1. Zn2GaNi9BPt2 (C2/m): ML-r2SCAN modulus of elasticity in shear 73 GPa
2. HfN (100)–single-layer α-In₂Se₃ (octahedral In down) interface: ML-r2SCAN+rVV10 with HSE06 band edges (remark: this method failed a lab check) Schottky barrier Φn -0.43 eV
3. ZrAl₂Pt₃Au₂(001) (I4/mmm): ML-RPBE O adsorption energy (RPBE) 2.16 eV
4. AgCrO2(NO3) (Pbcn), (110) surface, from the bulk band edges: ML-r2SCAN ionization energy 7.04 eV